Q: What does ML-DFT (r2SCAN) give for Zr8Zn12Cu9Si6 (P2/m, no. 10)?
A: The E_form is -0.44 eV per atom.

Task: estimate the ML-hybrid DFT (HSE06) result for Fr3Rb3Pa2F16 (C2/c, no. 15).
Answer: electronic contribution to the dielectric constant 2.19